Output of a DFT surrogate for known or invented materials.

crystal	symmetry	functional	remark	highest optical phonon frequency at Γ [cm-1]
AlLaS3	Pnma	ML-r2SCAN	without LO-TO splitting	414
TcCsS4	Cmc21	ML-PBE0	without LO-TO splitting	535
Hg7Mg7SrO15	P2/c	ML-r2SCANh	without LO-TO splitting	717
LiZnAlS3	Cc	ML-r2SCAN	without LO-TO splitting	471
NiBa2Te4O10Cl2	P-1	ML-r2SCAN+U	without LO-TO splitting	776
ZnHgRb2F6	Fm-3m	ML-r2SCAN	without LO-TO splitting	477
Lu2Sr3O6	I4/mmm	ML-r2SCANh	without LO-TO splitting	644
Ac2CaH8	Immm	ML-r2SCAN	without LO-TO splitting	1240
Ra2NaIO6	P21/c	ML-r2SCAN	without LO-TO splitting	723
Cs2GeS4	C2/m	ML-r2SCAN+rVV10	without LO-TO splitting	502
MgFeO(PO4)	Pnma	ML-r2SCAN+U	without LO-TO splitting	1142
ReBa2O5	Pnma	ML-r2SCAN	without LO-TO splitting	819
SrPtTi	P-62m	ML-r2SCAN	without LO-TO splitting	239
FeNbO4	P2/c	ML-r2SCANh	without LO-TO splitting	820
SrGe6N8	Imm2	ML-B3LYP	without LO-TO splitting	953
DySb3(PSe4)6	R3	ML-r2SCAN+U	without LO-TO splitting	474
YSb5Au6S12	R3c	ML-r2SCANh	without LO-TO splitting	377
HfThO4	P21/c	ML-r2SCANh	without LO-TO splitting	749
RbBa2Os3O12	R-3m	ML-r2SCAN+U	without LO-TO splitting	803
Ag2Ta4O11	R-3c	ML-r2SCAN	without LO-TO splitting	921
Ba24Ta8Se33O11	R-3	ML-r2SCAN	without LO-TO splitting	691
Sr3Ca5Te8	R-3m	ML-r2SCAN	without LO-TO splitting	202
ordered Sn0.75Ge0.25S2	P-3m1	ML-r2SCAN+rVV10	without LO-TO splitting	355
CaFe3O13As3	P21/m	ML-r2SCAN+U	without LO-TO splitting	955
HfIn2TeO8	Cmmm	ML-r2SCAN	without LO-TO splitting	778
Mg2CaP2	P-3m1	ML-r2SCAN	without LO-TO splitting	331
ScY4Se7	Cm	ML-r2SCAN+rVV10	without LO-TO splitting	252
Mn2Zn3O5	Cmc21	ML-r2SCAN	without LO-TO splitting	558
Cu3Ti3Si6Ge	F-43m	ML-r2SCAN	without LO-TO splitting	412
InLiSiO4	R3c	ML-r2SCAN	without LO-TO splitting	1016
Ti3Bi2O9	P3c1	ML-r2SCANh	without LO-TO splitting	852
Ca3AlF9	Pnma	ML-r2SCAN	without LO-TO splitting	664